Machine-learning estimates, not calculations

Within ML-estimated HSE06, the Lu_Al-Cu_i complex in α-Al2O3 is found to have a Fermi-level-dependent binding energy at the valence band's top of -0.14 eV.
O on C's site next to interstitial vanadium (V, which isn't a vacancy) in C [Fd-3m] was studied in surrogate DFT-HSE06, where its binding energy (positive if they attract) (O_C(+1) + vanadium_i(+1) → O_C–vanadium_i(+2)) equals 2.39 eV.